These notes report only estimates from a machine-learned model of what the named methods would give, not calculations or measurements. Some random noise has been added.

Entry for an interstitial H atom held at the BeV complex in diamond cubic Si (Fd3̄m): ML-estimated HSE06 hybrid DFT interstitial trapping energy (energy before capture minus energy after, neutral charge states throughout) = 2.3 eV.
If you need the work of separation after relaxation for a film of Li (110) on TaN-ended ε-Fe2N-type Ta₂N (-12-11) with 13.7 Cl atoms per square nanometre at the interface (remark: this method has passed no lab check, and failed one on pairs that react), ML-estimated r2SCAN+rVV10 gives 0.5 J/m^2.
The ML-estimated HSE06 hybrid DFT number for the binding energy E$_b$ (neutral defects, > 0 is attractive) of a phosphorus dopant on an oxygen site complexed with a fluorine dopant on an oxygen site in Ga1 In1 O4 Zn1 (P2/m, no. 10, ordered mixed crystal) is 1.5 eV.
The predicted relaxed interfacial work of separation for the RuAl (110)/Al₂O₃ (100) (β-gallia type) boundary decorated with C at 1/2 monolayer coverage (remark: this method failed a lab check: a work of adhesion's change between two substrates), using ML-estimated r2SCAN+rVV10, is 0.4 J/m^2.
The table lists the ML-estimated HSE06 hybrid DFT E_bind for neutral pair from neutral constituents (positive = bound) for B on Zn's site next to interstitial Ta in zinc-blende ZnS as 2.8 eV.
For Al-ended 211 MAX-type Ta₂AlC (0001) covered first with F at 3.8 atoms per nm² and then with Al₃Sc (111) (remark: this method has passed no lab check, and failed one on pairs that react), ML-estimated r2SCAN+rVV10 gives the work of separation as 1.6 J/m^2.
[ML-estimated r2SCAN meta-GGA] The relaxed separation energy per unit area for the CuAu (101)/rock salt-type LiF (001) boundary decorated with an amount of O equivalent to 0.17 ML (remark: not checked against measurements) is 0.19 J/m^2.
